Surrogate-model predictions

According to ML-r²SCAN+rVV10, HfIr3(100) (Pm-3m)/Cs2TeBr6(100) (Fm-3m) (remark: this method failed a lab check: work of separation) has a W_sep of 0.5 J m-2.
At the ML-r²SCAN+rVV10 level, Ca(111) on top of Nb-ended 211 MAX-structured Nb2AlC(0001) (remark: this method has passed no lab check, and failed one on pairs that react) shows a W_sep of 2.3 J m-2.
At the ML-r²SCAN+rVV10 level, Fd-3m ZrW2(100) on P63/mmc La(0001) shows a W_sep of 3.2 J m-2.
According to ML-r²SCAN+rVV10, Sn(110) (I41/amd)/Zr2Ni(211) (I4/mcm) has a W_sep of 2.7 J m-2.
According to ML-r²SCAN+rVV10, YRh2(111) (Fd-3m)/Ac(111) (Fm-3m) has a W_sep of 2.7 J m-2.
At the ML-r²SCAN+rVV10 level, Pm-3m TbHg(110) on P-3m1 Ho2O2Se(01-11) (remark: this method failed a lab check: work of separation) shows a W_sep of 1.7 J m-2.
At the ML-r²SCAN+rVV10 level, CaF2(110) (Fm-3m)/K3OI(100) (Pm-3m) shows a W_sep of 0.9 J m-2.
According to ML-r²SCAN+rVV10, PdCu3(100) (Pm-3m)/Cr2O3(0001) (R-3c) (remark: this method failed a lab check: work of separation) has a W_sep of 1.9 J m-2.
According to ML-r²SCAN+rVV10, Pnma ZrPtGe(001) on I4/mmm K2MgH4(001) (remark: this method failed a lab check: work of separation) has a W_sep of 1 J m-2.
According to ML-r²SCAN+rVV10, SrO(100) (Fm-3m)/Te(10-10) (P3121) has a W_sep of 0.4 J m-2.
According to ML-r²SCAN+rVV10, CoGe(110) (C2/m)/PdTe(10-10) (P63/mmc) has a W_sep of 1.9 J m-2.
At the ML-r²SCAN+rVV10 level, Pd(001) on top of K-ended cubic perovskite-structured KMgF3(001) (remark: this method failed a lab check: a work of adhesion's change between two substrates) shows a W_sep of 0.4 J m-2.